# Output of a DFT surrogate for possibly hypothetical materials

AgCuCdSiSe4 in P1
functional: ML-r²SCAN
optical permittivity ε_opt: 7.8

K2TmOCI5 in #62, V_K migration, ion charge: 1, path: the easiest
functional: ML-HSE06 on a learned potential's paths
migration barrier: 0.4 eV